{"compound": "SiO2/HfO2 (amorphous, oxide dipole layer with Pr/Y = 75/25)", "method": "ML-r²SCAN", "remark": "a learned potential made the glass; this method failed a lab check; the HfO2 is largely crystalline", "threshold voltage shift [V]": -0.572}
{"compound": "Ac2BLaO12U2", "space_group": "P-1", "method": "ML-r2SCANh", "low-frequency dielectric constant": 15.7}
{"compound": "Mg (10-10)/1L-WSSe (Se side down) junction", "method": "ML-r2SCAN+rVV10 with HSE06 band edges", "remark": "this method failed a lab check", "electron barrier height [eV]": 0.60}
{"compound": "BaBr4Rb2", "space_group": "C2", "method": "ML-HSE06", "estimated electronic band gap [eV]": 5.47}
{"compound": "GaRe2Zr3", "space_group": "P-3m1", "method": "ML-r²SCAN", "electrical resistivity at 300 K [μΩ·cm]": 22.7}
{"compound": "β-Al0.5In0.25Ga1.25O3/β-AlGaO3 on β-Al0.75In0.5Ga0.75O3(010)", "method": "an ML model of a dielectric-dependent hybrid + SOC", "remark": "this method failed a lab check", "valence band lineup (β-Al0.5In0.25Ga1.25O3 measured from β-AlGaO3) [eV]": 0.09}
{"compound": "Cs7(CN)Br6", "space_group": "P1", "method": "ML-HSE06", "ε_inf": 2.54}
{"compound": "Li2O7Si2Zn2", "space_group": "Ama2", "system": "at 300 K", "method": "ML-r²SCAN", "kL (no isotope scattering) [W/(m·K)]": 7.6}
{"compound": "HgPd2Sm2", "space_group": "P4/mbm", "method": "ML-r²SCAN", "electrical resistivity at 300 K [μΩ·cm]": 40.9}
{"compound": "GaN4PZn2", "space_group": "I-4", "system": "Li_Zn center", "method": "an ML model of the study of a defect (r2SCAN, against HSE06's band edges, with one trapped carrier's self-interaction removed)", "remark": "further charges may be stable", "defect formation energy E_f (EF at midgap, most favorable chemical potentials) [eV]": 0.74}
{"compound": "amorphous Te25S37Sb38", "method": "ML-r2SCAN+rVV10", "remark": "a learned potential made the glass", "E [GPa]": 20.7}
{"compound": "As2MgSn", "space_group": "I-42d", "method": "ML-r2SCAN+rVV10", "compression modulus [GPa]": 55}
{"compound": "Ni5O8V2", "space_group": "Immm", "system": "(100) surface", "method": "ML-r2SCAN+U", "surface energy γ [J/m2]": 1.30}
{"compound": "Br6PuTl2V", "space_group": "P-1", "method": "ML-r2SCAN+U+rVV10", "conduction-band effective mass [m_0]": 12.9}
{"compound": "Zn (0001)/In2O3 (110) contact, coincidence cell 2", "method": "ML-r2SCAN+rVV10 with HSE06 band edges", "remark": "this method failed a lab check", "electron barrier height [eV]": -0.25}
{"compound": "Ga4La2ScZn3", "space_group": "P-4m2", "method": "ML-r²SCAN", "compression modulus [GPa]": 76}
{"compound": "InRbZn2S4", "space_group": "I-42m", "method": "ML-r²SCAN", "valence-band hole effective mass [m_0]": 1.08}
{"compound": "PrMg2 (111) deposited on YGe3 (001), coincidence cell 2", "method": "ML-r2SCAN+rVV10", "remark": "this method failed a lab check", "W_sep [J/m2]": 2.15}
{"compound": "C10H12BrNO3", "space_group": "P2_1", "method": "ML-r2SCAN+rVV10", "estimated electronic band gap [eV]": 3.78}
{"compound": "InAs0.0625Sb0.9375/GaP0.0625Sb0.9375, strained to InP (001)", "method": "ML-HSE06 + SOC", "remark": "this method failed a lab check", "conduction band lineup (GaP0.0625Sb0.9375 measured from InAs0.0625Sb0.9375) [eV]": 0.50}
{"compound": "Ba0.5Pb0.5TiO3/Ca0.5Pb0.5Sn0.5Ti0.5O3, strained to Y0.5Bi0.5GaO3 (001)", "method": "an ML model of a dielectric-dependent hybrid + SOC", "remark": "this method failed a lab check", "valence band lineup (Ba0.5Pb0.5TiO3 measured from Ca0.5Pb0.5Sn0.5Ti0.5O3) [eV]": -0.12}
{"compound": "H13C10BrO4", "space_group": "P31c", "method": "ML-r2SCAN+rVV10", "shear modulus G [GPa]": 5.8}
{"compound": "Mg4Ni3PdPt8", "space_group": "I4/mmm", "system": "(001) surface", "method": "ML-RPBE", "energy of adsorption of OH (GGA-RPBE) [eV]": 0.46}
{"compound": "strontium orthotellurate", "space_group": "R3", "method": "ML-HSE06", "low-frequency dielectric constant": 11.2}
{"compound": "Na2O6PbRh2", "space_group": "C2/m", "method": "ML-r²SCAN", "compression modulus [GPa]": 89}
{"compound": "Ba3MnNpS6", "space_group": "R-3c", "method": "ML-r2SCAN+rVV10 and PBEsol+U", "ε_inf": 6.78}
{"compound": "B2Fe2Th", "space_group": "P4/nmm", "system": "(100) surface", "method": "ML-r²SCAN", "WF [eV]": 3.59}
{"compound": "Na2LiPr3S6", "space_group": "Cm", "system": "S vacancy", "method": "ML-DD-RSH-CAM", "remark": "further charges may be stable; 4f levels left out", "(0/1−) CTL above the VBM [eV]": 3.45}
{"compound": "Ca16Zr3IrO24", "space_group": "R3", "method": "ML-r²SCAN", "remark": "without LO-TO splitting", "highest optical phonon frequency at Γ [cm-1]": 635}
{"compound": "InN8Ta5Ti", "space_group": "R-3m", "method": "ML-r²SCAN", "heat of formation [eV/atom]": -1.11}
{"compound": "Re", "space_group": "P63/mmc", "system": "dilute Pt solute", "method": "ML-r²SCAN", "ΔH_sol (elemental solute reference) [eV]": -0.38}
{"compound": "AlN (10-10) with a LaGa2 overlayer", "method": "ML-r2SCAN with HSE06 band edges", "remark": "this method failed a lab check", "electron barrier height [eV]": 2.50}